amorphous antimony-phosphorus-selenium (20 at.% Sb, 17 at.% P and 63 at.% Se) by ML-r²SCAN with HSE06's shift (remark: a learned potential made the glass; this method failed a lab check) => predicted band gap energy by the Tauc method 1.5 eV
orthorhombic Sr4Mg2Fe3H18 [No. 26] by ML-r²SCAN+rVV10 => bulk modulus B_0 60 GPa
PdSe2 monolayer in contact with Cu3Au(111) by ML-r²SCAN+rVV10 with HSE06 band edges (remark: this method failed a lab check) => φ_Bn 0.9 eV
amorphous Bi59Y41 oxide by ML-r²SCAN+rVV10 (remark: a learned potential made the glass) => elastic modulus 58 GPa